ML-DFT (r2SCAN) gives CaIr3 (space group P1, triclinic) a hydrostatic bulk modulus of 194 GPa.
ML-DFT (r2SCAN) predicts that UCo2Si2 (space group I4/mmm) has a hydrostatic bulk modulus of 153 GPa.
ML-DFT (r2SCAN) gives FeMoRu2 (space group Fm-3m, cubic) a hydrostatic bulk modulus of 263 GPa.
ML-DFT (r2SCAN) predicts that Ti8P2CNO3 (space group R-3m, rhombohedral) has a hydrostatic bulk modulus of 193 GPa.
ML-r2SCAN+rVV10 gives Ca3BaRh2 (space group C2/m, monoclinic) a hydrostatic bulk modulus of 23 GPa.
ML-DFT (r2SCAN) predicts that SrSbPO6 (space group P312, trigonal) has a hydrostatic bulk modulus of 109 GPa.
ML-DFT (r2SCAN) predicts that Cu2HgGaS4 (space group I-4, tetragonal) has a hydrostatic bulk modulus of 77 GPa.
ML-DFT (r2SCAN) predicts that Cs2ZnGeSe4 (space group I-4, tetragonal) has a hydrostatic bulk modulus of 21 GPa.
ML-DFT (r2SCAN) gives Rb5Ba18Tl9Cu12Si3 (space group P-6m2, hexagonal) a hydrostatic bulk modulus of 21 GPa.
ML-DFT (r2SCAN) gives ZrPd(SO4)2 (space group P-1) a hydrostatic bulk modulus of 45 GPa.
ML-DFT (r2SCAN) gives Y2Fe4SnGe3 (space group I-4, tetragonal) a hydrostatic bulk modulus of 101 GPa.
ML-DFT (r2SCAN) predicts that TiTaIr2Ga2 (space group Cm) has a hydrostatic bulk modulus of 202 GPa.
ML-r2SCAN+rVV10 gives CdGa2Sb2 (space group Pnma, orthorhombic) a hydrostatic bulk modulus of 45 GPa.
ML-DFT (r2SCAN) predicts that ScCrZn4 (space group F-43m, cubic) has a hydrostatic bulk modulus of 95 GPa.
ML-DFT (r2SCAN) gives Tb3Zr3P2Se4 (space group Cmc21, orthorhombic) a hydrostatic bulk modulus of 98 GPa.
ML-r2SCAN+U predicts that Mn2As3O10 (space group Pnn2, orthorhombic) has a hydrostatic bulk modulus of 79 GPa.
ML-DFT (r2SCAN) predicts that AuRhF6 (space group P6/m) has a hydrostatic bulk modulus of 39 GPa.
ML-DFT (r2SCAN) gives La4Hf3Pd (space group Pmm2, orthorhombic) a hydrostatic bulk modulus of 47 GPa.
ML-DFT (r2SCAN) gives Pr3Zn2Ga4Rh6 (space group I4/mmm, tetragonal) a hydrostatic bulk modulus of 123 GPa.
ML-DFT (r2SCAN) predicts that K2NbO3F (space group I4mm, tetragonal) has a hydrostatic bulk modulus of 57 GPa.
ML-DFT (r2SCAN) predicts that Y3Bi3Si (space group Fd-3m, cubic) has a hydrostatic bulk modulus of 60 GPa.
ML-DFT (r2SCAN) predicts that CoPdGe2 (space group Pmc21) has a hydrostatic bulk modulus of 146 GPa.
ML-DFT (r2SCAN) gives rocksalt titanium monosulfide a hydrostatic bulk modulus of 126 GPa.
ML-r2SCAN+rVV10 gives CsCuTe4 (space group P212121) a hydrostatic bulk modulus of 17 GPa.